Estimates, from a fitted model

Columns: ML-estimated band gap [eV]; ML-estimated highest phonon frequency [cm^-1]; ML-estimated thermal conductivity [W/(m K)]
Rb12Mn8Te11S3 is 2.2, 276, 0.9
Si0.9Ge0.1B3 is 2.1, 1030, 30
(SeH4)2PtCl6 is 2.4, 2187, 1.3
Sr2CaP0.5As1.5 is 1.6, 234, 1.4
V2SnO3F2 is 1.3, 724, 3.1
Al2Te2.27Se0.73 is 2.3, 391, 1.9
Cu0.87Ag0.13In5S8 is 1.4, 357, 2.7
Be3Ga2Si6O18 is 8.2, 1189, 9
Li3CeAs2 is 0.9, 377, 2.8
HoGaO3 is 5.1, 690, 6.7
CsGd0.1Zn4Te12In4.9 is 1.6, 210, 1.0
KSbTe2 is 0.50, 161, 0.80
Rb3Sb0.94Si0.06 is 0.9, 128, 0.61
Ba2.4Sr0.6Co2O6 is 1.0, 654, 1.6
KNdZnTe3 is 1.7, 184, 0.9
N0.901Sb0.099 is 3.8, 2418, 2.4
Hg3Ho2(AsS4)4 is 2.2, 440, 0.72
Ce2ZrS5 is 1.4, 339, 1.3
TlOsS is 0.41, 391, 4.9
Hf0.75Zr0.25Ag2Se2O6F2 is 3.1, 845, 0.66
Nd4BeSi3S13 is 2.9, 620, 1.1
In0.54Al0.46P is 2.3, 428, 17
Cu6PSe0.02S4.98Cl is 2.2, 512, 0.9
Gd3IO4 is 4.7, 568, 2.7